Within ML-r2SCAN+rVV10, amorphous Co71Si29 oxide (remark: a learned potential made the glass) is found to have a mean bond length of 1.870 Å.

amorphous In₆₂S₁₃Te₂₅ was studied in ML-r2SCAN+rVV10 (remark: a learned potential made the glass), where its mean bond length equals 2.847 Å.

Within ML-DFT (r2SCAN), amorphous Co₄₇Fe₂₆P₂₇ (remark: a learned potential made the glass) is found to have a mean bond length of 2.498 Å.

Within ML-r2SCAN+rVV10, amorphous Si₀.₆₇B₀.₃₃OxNy (N/(N+O) = 0.31) (remark: a learned potential made the glass) is found to have a mean bond length of 1.593 Å.

Within ML-r2SCAN+rVV10, amorphous Ga75Si25 oxide (remark: a learned potential made the glass) is found to have a mean bond length of 1.833 Å.

Within ML-r2SCAN+rVV10, amorphous Ti₀.₄₇Hf₀.₂₉Al₀.₂₄OxNy (N/(N+O) = 0.42) (remark: a learned potential made the glass) is found to have a mean bond length of 2.017 Å.

amorphous Nb66Ti19Si15 oxide was studied in ML-r2SCAN+rVV10 (remark: a learned potential made the glass), where its mean bond length equals 1.904 Å.

amorphous Ca₀.₉₄Nb₀.₀₆O₁.₀₉ was studied in ML-r2SCAN+rVV10 (remark: a learned potential made the glass), where its mean bond length equals 2.414 Å.

Within ML-r2SCAN+rVV10, amorphous Si₀.₃₉H₀.₃₂C₀.₂₉ (density 2.361 g/cm³) (remark: a learned potential made the glass) is found to have a mean bond length of 1.929 Å.

Within ML-r2SCAN+rVV10, amorphous Si54Ta32P14 oxide (remark: a learned potential made the glass) is found to have a mean bond length of 1.738 Å.

Within ML-r2SCAN+rVV10, amorphous Si66Mg22B12 oxynitride with 32% N (remark: a learned potential made the glass) is found to have a mean bond length of 1.748 Å.

amorphous La₀.₅₁B₀.₄₉O₁.₅ was studied in ML-r2SCAN+rVV10 (remark: a learned potential made the glass), where its mean bond length equals 2.208 Å.

Within ML-r2SCAN+rVV10, amorphous SnO₂-MgO-Ga₂O₃ (31.1 mol% MgO and 3.6 mol% Ga₂O₃, balance SnO₂) (remark: a learned potential made the glass) is found to have a mean bond length of 2.050 Å.

Within ML-r2SCAN+rVV10, amorphous Si₀.₅₅B₀.₃Al₀.₁₅OxNy (N/(N+O) = 0.06) (remark: a learned potential made the glass) is found to have a mean bond length of 1.585 Å.

Within ML-DFT (r2SCAN), amorphous La₆₉Nb₁₀Si₂₁ (remark: a learned potential made the glass) is found to have a mean bond length of 3.376 Å.

Within ML-r2SCAN+rVV10, amorphous Sr₀.₃₆Al₀.₃₁Si₀.₂₇Ca₀.₀₆OxNy (N/(N+O) = 0.39) (remark: a learned potential made the glass) is found to have a mean bond length of 2.206 Å.

amorphous La₀.₅₅Hf₀.₄₅OxNy (N/(N+O) = 0.18) was studied in ML-r2SCAN+rVV10 (remark: a learned potential made the glass), where its mean bond length equals 2.330 Å.

Within ML-r2SCAN+rVV10, amorphous Co64Hf33Ti3 oxynitride with 39% N (remark: a learned potential made the glass) is found to have a mean bond length of 2.100 Å.

Within ML-r2SCAN+rVV10, amorphous Al₂O₃/CaO-doped SiO₂ (11.1 mol% Al₂O₃ and 10 mol% CaO) (remark: a learned potential made the glass) is found to have a mean bond length of 1.753 Å.

Within ML-r2SCAN+rVV10, amorphous Hf₀.₈₁La₀.₁₁Y₀.₀₈OxNy (N/(N+O) = 0.32) (remark: a learned potential made the glass) is found to have a mean bond length of 2.190 Å.

amorphous Zr₀.₆₉Ti₀.₂Si₀.₁₁O₂ was studied in ML-r2SCAN+rVV10 (remark: a learned potential made the glass), where its mean bond length equals 2.062 Å.

Within ML-r2SCAN+rVV10, amorphous SiO₂-HfO₂-Al₂O₃ (30.5 mol% HfO₂ and 13 mol% Al₂O₃, balance SiO₂) (remark: a learned potential made the glass) is found to have a mean bond length of 1.822 Å.

amorphous Ba63Al16Ta15Ga6 oxide was studied in ML-r2SCAN+rVV10 (remark: a learned potential made the glass), where its mean bond length equals 2.491 Å.

Within ML-r2SCAN+rVV10, amorphous N₀.₃₇C₀.₂₈Si₀.₂₆H₀.₀₉ (density 2.514 g/cm³) (remark: a learned potential made the glass) is found to have a mean bond length of 1.658 Å.